Estimates, from a fitted model

compound | ML-estimated zero-frequency dielectric constant
Mg3Fe2O6, 12.4
Sr3Sb4S13, 15.0
Pb0.8Ba0.2MnO3, 46.9
Rb3Ag5Te2O10, 9.8
SrHf0.37Ti0.63O3, 91
Y2MnCuO6, 16.6
Dy2H16Te3O20, 8.6
Sb0.2P0.8, 17.8
Sm2NiO4, 24.3
Ti0.9Te0.1PbO3, 105
P0.7Sb0.3, 22.5
ZnBr, 7.5
ZnGe2(BO4)2, 7.1
BaYb6Ti8GeO27, 43.8
Sr3EuMnSbO9, 21.6
SrGeS3, 9.9